Machine-learning estimates, not calculations

ML-estimated r2SCAN run on 4H-SiC, interstitial Cr atom with charge +2 finished: migration barrier = 3.12 eV
surrogate r2SCAN run on BeO, Ru in interstitial configuration [+2], wurtzite finished: migration barrier = 2.29 eV
ML-estimated r2SCAN run on monoclinic HfO2, O-site As with an adjacent O vacancy in the -1 charge state finished: rate-limiting migration barrier = 3.23 eV
surrogate HSE06 run on zinc-blende AlAs, Ru_i with charge +2 finished: migration enthalpy = 1.61 eV